About these data: all values are estimated by a machine-learned model of the named method and are neither calculated nor measured. Some random noise has been added.

We consider a single Na interstitial at an interface site in the NiSb (NiAs type)/SiGe(001) stack (remark: an idealized interface), for which the ML-predicted r2SCAN segregation energy per dopant atom is -1.87 eV.
The ML-predicted HSE06 prediction for the pair binding energy (energy of the isolated neutral defects minus that of the neutral pair) of an extra Zr atom between lattice sites directly beside substitutional Be on the Sr site in SrTiO3 (I4/mcm) is 3.8 eV.
The entry for a single Nb interstitial at the buried interface of amorphous Nb0.9Ti0.1O2.45-covered SiGe(001) (remark: an idealized interface; a learned potential made the glass) records the ML-predicted r2SCAN dopant segregation energy (best interface site relative to the semiconductor interior, negative if the interface is preferred) as -2.2 eV.
The interfacial work of separation (both surfaces relaxed, impurity retained by the one that binds it more strongly) for the interface between Sn(100) and LaGaO3(120) (orthorhombic perovskite structure) containing 1.4e15 C atoms per square centimetre (remark: this method failed a lab check: a work of adhesion's change between two substrates), according to ML-predicted r2SCAN+rVV10, is 0.3 J/m².
The ML-predicted HSE06 neutral-state binding energy for the S interstitial paired with Ru substituting for Be at nearest-neighbour distance in BeO (P63mc) is 7.24 eV.
The value we adopt for the ML-predicted HSE06 association energy (energy released on pairing, with all species neutral) of Nb substituting for Ga as a nearest neighbour of one F atom in place of a host As atom in GaAs (F-43m) is about 1.1 eV.
Next is a single S atom replacing Ge as a nearest neighbour of Sn substituting for Si in SiGe (F-43m), where ML-predicted HSE06 puts the defect-pair binding energy (all species neutral, positive for attraction) at about 1.1 eV.
The overall cluster binding energy (all species neutral, positive when more stable than the fully separated parts) obtained with ML-predicted HSE06 for the vacancy-dopant cluster Te2Bi2V in silicon is 9.4 eV.
Within the ML-predicted r2SCAN approximation, the interface segregation energy (lowest-energy interface site minus semiconductor bulk site) for an interstitial Au atom located at the Si(001)/Pd2B boundary (remark: an idealized interface) takes the value -2.1 eV.
Estimated complex binding energy (sum of the two neutral formation energies minus that of the neutral pair) for a defect pair in SiGe (F-43m) with Sb substituting for Si next to Zn occupying one Si site (ML-predicted HSE06): 1.6 eV.
Going by ML-predicted r2SCAN, the relaxed film-substrate work of separation for Ag(111) on Pd2Si(11-21) (Fe2P structure) with Cl at a dose of 2.8e14 cm^-2 between them (remark: not checked against measurements) should be 0.8 J/m2.
Entry for an extra Pt atom between lattice sites directly beside an extra Ag atom between lattice sites in SiO2: ML-predicted HSE06 binding energy (cost of moving the two defects far apart, all species neutral) = 1.9 eV.
In ML-predicted HSE06, the attachment energy (one extra neutral interstitial joining a neutral cluster, positive if bound) associated with Co at an interstitial site held at a vacancy decorated with four Mg on adjacent substitutional sites in germanium is 1.85 eV.
